Rough figures, taken from calculations and perturbed at random

* Al2O3 in C2/m, mobile interstitial N with charge -3, θ-phase: approximate HSE06 hopping barrier for long-range diffusion (along [0 1 0]) 1.73 eV
* monoclinic HfO2, nearest-neighbor pair of Si substituting for Hf and N substituting for O: approximate HSE06 energy of the +3/+2 transition above the valence band top 1.93 eV